Estimates, from a fitted model

Columns: ML-estimated lattice constant a [Å]; ML-estimated heat of formation [eV/atom]
Fe1.8Rh0.2Pt (P-62m) = 4.367 -0.19
FeSnIO3F (P-6m2) = 6.280 -1.69
Pr4CdRh (F-43m) = 14.46 -0.43
ZnIrF6 (R-3) = 5.017 -1.97
RbCoB2 (P4/mmm) = 3.919 -0.08
Sr3Ga2TeO9 (I4/m) = 5.483 -2.52
DyFe4As12 (Im-3) = 8.18 -0.37
Zr0.73Cr2.27 (Fd-3m) = 6.94 0.00